* a-Hf21.2Si16.7O34.8N27.3: ML-DFT (r2SCAN) (remark: a learned potential made the glass) low-frequency dielectric constant 15.0
* amorphous lanthanum niobium oxide (La0.65Nb0.35O1.85): ML-DFT (r2SCAN) (remark: a learned potential made the glass) low-frequency dielectric constant 23.8
* amorphous tantalum strontium oxide (Ta0.72Sr0.28O2.08): ML-DFT (r2SCAN) (remark: a learned potential made the glass) low-frequency dielectric constant 16.3
* amorphous zirconium titanium bismuth oxide (Zr0.52Ti0.25Bi0.23O1.885): ML-DFT (r2SCAN) (remark: a learned potential made the glass) low-frequency dielectric constant 25.9
* amorphous Ga50Al50 oxide: ML-DFT (r2SCAN) (remark: a learned potential made the glass) low-frequency dielectric constant 10.0
* a-As-Ge-Te (32 at.% Ge and 31 at.% Te, balance As): ML-DFT (r2SCAN) (remark: a learned potential made the glass) low-frequency dielectric constant 22.2
* a-S-Si (21 at.% Si, balance S): ML-DFT (r2SCAN) (remark: a learned potential made the glass) low-frequency dielectric constant 4.53
* a-Sb-Bi-Se-Ga (24 at.% Bi, 22 at.% Se and 14 at.% Ga, balance Sb): ML-DFT (r2SCAN) (remark: a learned potential made the glass) low-frequency dielectric constant 35.8
* amorphous tin tungsten gallium oxide (Sn0.69W0.19Ga0.12O2.13): ML-DFT (r2SCAN) (remark: a learned potential made the glass) low-frequency dielectric constant 13.9
* amorphous Al56B25Ba19 oxide: ML-DFT (r2SCAN) (remark: a learned potential made the glass) low-frequency dielectric constant 8.3
* amorphous Ti50Ba35Hf15 oxide: ML-DFT (r2SCAN) (remark: a learned potential made the glass) low-frequency dielectric constant 17.6
* a-Ta-Al-B-O (cation ratio Ta:Al:B = 88:7:5): ML-DFT (r2SCAN) (remark: a learned potential made the glass) low-frequency dielectric constant 16.8
* a-Hf27.9La10.3O42.6N19.1: ML-DFT (r2SCAN) (remark: a learned potential made the glass) low-frequency dielectric constant 23.6
* amorphous silicon boron yttrium oxide (Si0.75B0.18Y0.07O1.875): ML-DFT (r2SCAN) (remark: a learned potential made the glass) low-frequency dielectric constant 4.41
* a-In-Te-Ge-S (26 at.% Te, 23 at.% Ge and 21 at.% S, balance In): ML-DFT (r2SCAN) (remark: a learned potential made the glass) low-frequency dielectric constant 27.7
* a-(Nb0.52Ta0.48)2O5: ML-DFT (r2SCAN) (remark: a learned potential made the glass) low-frequency dielectric constant 21.6
* amorphous Al57Ta29Ni14 oxide: ML-DFT (r2SCAN) (remark: a learned potential made the glass) low-frequency dielectric constant 11.9
* a-Hf23.1Al8.1La4.2Sr3.1O49.2N12.3: ML-DFT (r2SCAN) (remark: a learned potential made the glass) low-frequency dielectric constant 18.4
* a-In-As-S (34 at.% As and 10 at.% S, balance In): ML-DFT (r2SCAN) (remark: a learned potential made the glass) low-frequency dielectric constant 25.4
* amorphous silicon yttrium oxide (Si0.59Y0.41O1.795): ML-DFT (r2SCAN) (remark: a learned potential made the glass) low-frequency dielectric constant 9.3
* amorphous hafnium magnesium strontium oxide (Hf0.6Mg0.32Sr0.08O1.6): ML-DFT (r2SCAN) (remark: a learned potential made the glass) low-frequency dielectric constant 16.3
* a-(In0.46Ga0.44Al0.1)2O3: ML-DFT (r2SCAN) (remark: a learned potential made the glass) low-frequency dielectric constant 13.4
* a-(Al0.8Ga0.2)2O3: ML-DFT (r2SCAN) (remark: a learned potential made the glass) low-frequency dielectric constant 9.1
* a-Si16.4Sr15.1Zr10.5O35.9N22: ML-DFT (r2SCAN) (remark: a learned potential made the glass) low-frequency dielectric constant 13.5
* a-Se-Ge-In (35 at.% Ge and 13 at.% In, balance Se): ML-DFT (r2SCAN) (remark: a learned potential made the glass) low-frequency dielectric constant 22.3
* a-Te-S-Sb-Ge (31 at.% S, 25 at.% Sb and 7 at.% Ge, balance Te): ML-DFT (r2SCAN) (remark: a learned potential made the glass) low-frequency dielectric constant 27.7
* amorphous zirconium niobium hafnium oxide (Zr0.36Nb0.32Hf0.32O2.16): ML-DFT (r2SCAN) (remark: a learned potential made the glass) low-frequency dielectric constant 21.7
* amorphous Zr49Nb29Hf22 oxide: ML-DFT (r2SCAN) (remark: a learned potential made the glass) low-frequency dielectric constant 22.6
* amorphous tantalum zinc hafnium oxide (Ta0.48Zn0.41Hf0.11O1.83): ML-DFT (r2SCAN) (remark: a learned potential made the glass) low-frequency dielectric constant 17.6
* a-Se-Ga-Ta (19 at.% Ga and 5 at.% Ta, balance Se): ML-DFT (r2SCAN) (remark: a learned potential made the glass) low-frequency dielectric constant 12.0
* a-Te-Zr (38 at.% Zr, balance Te): ML-DFT (r2SCAN) (remark: a learned potential made the glass) low-frequency dielectric constant 21.0
* amorphous Zr66Mo30Sr4 oxide: ML-DFT (r2SCAN) (remark: a learned potential made the glass) low-frequency dielectric constant 19.6